Estimated by a model fitted to DFT

When I4₁/amd ScVO₄(100) covered by Fm-3m Ca(111) is calculated with ML-predicted r2SCAN+rVV10 (remark: this method failed a lab check: work of separation), the work of separation W_sep is 2.06 J/m^2.

We ran ML-predicted r2SCAN+rVV10 on P-62m CaAgP(10-10) covered by Cmcm CaAg(010) (remark: this method failed a lab check: work of separation) and found that its work of separation W_sep is 1.68 J/m^2.

When F-43m CdS(110) covered by Ia-3 Pr₂O₃(110) is calculated with ML-predicted r2SCAN+rVV10, the work of separation W_sep is 1.19 J/m^2.

We ran ML-predicted r2SCAN+rVV10 on P-3m1 Ni₂In₃(10-10) covered by P6/mmm HfB₂(11-20) and found that its work of separation W_sep is 3.16 J/m^2.

When Cmcm AgCuS(010) covered by I-4 Cu₂ZnSnSe₄(001) is calculated with ML-predicted r2SCAN+rVV10, the work of separation W_sep is 0.72 J/m^2.

When P2₁/c Ca₃WO₆(010) covered by F-43m ScPdSb(110) is calculated with ML-predicted r2SCAN+rVV10, the work of separation W_sep is 1.61 J/m^2.

We ran ML-predicted r2SCAN+rVV10 on I4/m Ti5Te4(110) on Pm-3m LaSn3(110) and found that its work of separation W_sep is 0.77 J/m^2.

We ran ML-predicted r2SCAN+rVV10 on I-43d Bi₄Si₃O₁₂(100) covered by Cmcm ZrSi(010) (remark: this method failed a lab check: work of separation) and found that its work of separation W_sep is 1.22 J/m^2.

We ran ML-predicted r2SCAN+rVV10 on P2/c ScNbO₄(010) covered by Pnma PbBr₂(001) and found that its work of separation W_sep is 0.37 J/m^2.

We ran ML-predicted r2SCAN+rVV10 on Pna2₁ CdP₂(010) covered by I4₁/a CaMoO₄(001) and found that its work of separation W_sep is 0.43 J/m^2.

We ran ML-predicted r2SCAN+rVV10 on Cmcm YSi(010) on Pm-3m TiTc(111) and found that its work of separation W_sep is 3.25 J/m^2.

When Fm-3m SrO(100) covered by P6₃/mmc Be(10-10) is calculated with ML-predicted r2SCAN+rVV10 (remark: this method failed a lab check: work of separation), the work of separation W_sep is 1.62 J/m^2.

We ran ML-predicted r2SCAN+rVV10 on Im-3m Na(110) on Fd-3m LaPt2(100) and found that its work of separation W_sep is 1.23 J/m^2.

We ran ML-predicted r2SCAN+rVV10 on Cmmm CdUO₄(010) covered by Fm-3m YSb(100) (remark: this method failed a lab check: work of separation) and found that its work of separation W_sep is 1.04 J/m^2.

When R-3m Ba₂NF(10-14) covered by P-3m1 La₂O₂S(01-11) is calculated with ML-predicted r2SCAN+rVV10, the work of separation W_sep is 0.9 J/m^2.

When P4/nmm ThOS(001) covered by Pm-3m CoAl(100) is calculated with ML-predicted r2SCAN+rVV10 (remark: this method failed a lab check: work of separation), the work of separation W_sep is 3.13 J/m^2.